Surrogate-model predictions

| Formula | Theory | Remark | Work of separation [J/m²] |
|---|---|---|---|
| LaOF(101) deposited on Ag2O3(110) | surrogate r2SCAN+rVV10 | - | 1.7 |
| Ti(10-11) deposited on Ba2HfS4(110) | surrogate r2SCAN+rVV10 | this method failed a lab check: work of separation | 2.1 |
| YIr2(111) deposited on SiS2(100) | surrogate r2SCAN+rVV10 | this method failed a lab check: work of separation | 1.6 |
| Nb3B4(001) deposited on B6As(0001) | surrogate r2SCAN+rVV10 | this method failed a lab check: work of separation | 3.9 |
| V(110) on top of Mo-terminated Mo3Si(001) | surrogate r2SCAN+rVV10 | this method has passed no lab check, and failed one on pairs that react | 5.2 |
| SrNb4O6(001) deposited on ThTe(100) | surrogate r2SCAN+rVV10 | - | 2.5 |
| NbAu2(10-11) deposited on Nb6C5(11-1) | surrogate r2SCAN+rVV10 | - | 3.2 |
| Pn-3m Cu2O(111) on R-3m NiCl2(0001) | surrogate r2SCAN+rVV10 | - | 0.3 |
| HoTl(100) deposited on LiAlSi(100) | surrogate r2SCAN+rVV10 | this method failed a lab check: work of separation | 2.6 |
| Ni(100) deposited on NbRh3(110) | surrogate r2SCAN+rVV10 | - | 4.2 |
| HfH2(112) deposited on BaBr2(001) | surrogate r2SCAN+rVV10 | this method failed a lab check: work of separation | 0.7 |
| CuAu(101) on top of zinc blende-structured BN(110) | surrogate r2SCAN+rVV10 | this method failed its lab check | 1 |